These calculated values have been blurred a little, so none is exact

A carbon-for-oxygen substitution complexed with a magnesium-for-hafnium substitution in ferroelectric orthorhombic hafnium dioxide was studied in approximate HSE06 hybrid DFT, where its E_CBM - E(-1/+1) equals 2.34 eV.